Estimated by a model fitted to DFT

ML-estimated r2SCAN+rVV10 predicts that AuCu3-type TmIn3(110) with a hexagonal TaSi2(10-10) overlayer has a work of interfacial separation of 2.8 J m⁻².

ML-estimated r2SCAN+rVV10 gives tetragonal CuAlS2(101) with a mullite-type Bi2Al4O9(100) overlayer a work of interfacial separation of 0.8 J m⁻².